These calculated values have been blurred a little, so none is exact.

The approximate HSE06 with spin–orbit coupling conduction band offset ΔEc (positive if lower in In0.375Al0.375Ga0.25As) for the In0.375Al0.375Ga0.25As/GaAs0.625Sb0.375 interface, (001) orientation, at the in-plane lattice constant of GaAs0.9375Sb0.0625 is 0.1 eV.
Approximate HSE06 with spin–orbit coupling conduction band offset ΔEc (positive if lower in GaSb) for the GaSb/Cd0.0625Mg0.9375S0.5Te0.5 interface, (110) orientation, at the in-plane lattice constant of GaSb (remark: this method failed a lab check: barrier for electrons): 0.18 eV.
Note on In0.8125Al0.1875As0.625Sb0.375/Al0.1875Ga0.8125Sb on InAs(001): conduction band offset ΔEc (positive if lower in In0.8125Al0.1875As0.625Sb0.375) with approximate HSE06 with spin–orbit coupling is about 0.62 eV.
Our approximate HSE06 with spin–orbit coupling estimate of the conduction band offset ΔEc (positive if lower in ZnSe) for the ZnSe/Al0.6875Ga0.3125P0.625Sb0.375 interface, (110) orientation, at the in-plane lattice constant of Ge (remark: this method failed a lab check: barrier for electrons) is about -0.06 eV.
Our approximate HSE06 with spin–orbit coupling estimate of the conduction band offset ΔEc (positive if lower in GaAs0.6875Sb0.3125) for the GaAs0.6875Sb0.3125/Al0.6875Ga0.3125As0.625Sb0.375 interface, (001) orientation, at the in-plane lattice constant of InP is about 0.4 eV.
The conduction band offset ΔEc (positive if lower in Zn0.625Mg0.375S0.6875Te0.3125) obtained with approximate HSE06 with spin–orbit coupling for Zn0.625Mg0.375S0.6875Te0.3125/Zn0.6875Mg0.3125Se on Zn0.6875Mg0.3125Se(001) is 0.1 eV.
If you need the conduction band offset ΔEc (positive if lower in Ca0.5Pb0.5TiO3) for the Ca0.5Pb0.5TiO3/BaZr0.5Ti0.5O3 interface, (001) orientation, at the in-plane lattice constant of CaHfO3 (remark: this method failed a lab check: barrier for electrons), approximate dielectric-dependent hybrid with spin–orbit coupling gives 0.44 eV.
For the conduction band offset ΔEc (positive if lower in Hg0.375Mg0.625S0.875Se0.125) for the Hg0.375Mg0.625S0.875Se0.125/Hg0.3125Mg0.6875S interface, (001) orientation, at the in-plane lattice constant of MgS0.5Se0.5, the approximate HSE06 with spin–orbit coupling value is about 0.3 eV.
We consider the CaZrO3/KTaO3 interface, (001) orientation, at the in-plane lattice constant of NdScO3 (remark: this method failed a lab check: barrier for electrons), for which the approximate dielectric-dependent hybrid with spin–orbit coupling conduction band offset ΔEc (positive if lower in CaZrO3) is about -2.08 eV.
In this work, the conduction band offset ΔEc (positive if lower in InP) for the InP/In0.6875Ga0.3125As0.3125P0.6875 interface, (001) orientation, at the in-plane lattice constant of InP at the approximate HSE06 with spin–orbit coupling level is -0.1 eV.
Approximate HSE06 with spin–orbit coupling predicts the conduction band offset ΔEc (positive if lower in In0.625Ga0.375As) for the In0.625Ga0.375As/AlAs0.4375Sb0.5625 interface, (001) orientation, at the in-plane lattice constant of InP to be 1.1 eV.
Turning to the Zn0.9375Cd0.0625Se/ZnSe0.8125Te0.1875 interface, (001) orientation, at the in-plane lattice constant of GaAs, the approximate HSE06 with spin–orbit coupling conduction band offset ΔEc (positive if lower in Zn0.9375Cd0.0625Se) amounts to about -0.03 eV.
Q: What is the approximate HSE06 with spin–orbit coupling conduction band offset ΔEc (positive if lower in Ge) for the Ge/ZnSe0.875Te0.125 interface, (110) orientation, at the in-plane lattice constant of GaAs (remark: this method failed a lab check: barrier for electrons)? A: about -0.1 eV.
Going by approximate HSE06 with spin–orbit coupling, the conduction band offset ΔEc (positive if lower in Al0.0625Ga0.9375As0.5625Sb0.4375) for the Al0.0625Ga0.9375As0.5625Sb0.4375/In0.0625Al0.9375As0.8125Sb0.1875 interface, (001) orientation, at the in-plane lattice constant of InP should be about 0.04 eV.
The approximate HSE06 with spin–orbit coupling number for the conduction band offset ΔEc (positive if lower in AlAs0.5625P0.4375) of AlAs0.5625P0.4375/In0.25Al0.75As on GaAs(001) is 0.03 eV.
